# Output of a DFT surrogate

Formula	Space group	Case	Theory	Remark	Result
junction between InGaP (In fraction 0.25) and In₀.₂₅Ga₀.₇₅As₀.₇₅Sb₀.₂₅ on InP(001)	-	-	ML-HSE06 + SOC	this method failed a lab check	conduction-band offset (second layer minus the first layer) -0.35 eV
La₃As₅O₁₂	R3	La-site Sn (Sn_La)	ML-DD-RSH-CAM	further charges may be stable	(+/0) level relative to the valence band maximum 2.50 eV
ZnTiO₃ (zinc metatitanate)	R3c	Zn-site Te (Te_Zn)	ML-r2SCAN with HSE06 band edges	further charges may be stable	(+/0) level relative to the valence band maximum 3.69 eV
YNiRu₂Ga₄	R-3m	-	ML-DFT-r2SCAN	-	Drude plasma frequency 3.97 eV